ML-DFT (r2SCAN) predicts that SnZr3O8 [P-1] has a hole effective mass mh* of 3.3 mₑ.
ML-r2SCAN with HSE06's shift gives Zr49Si18Te33 glass (remark: a learned potential made the glass; this method failed a lab check) an estimated Tauc optical gap of 2.08 eV.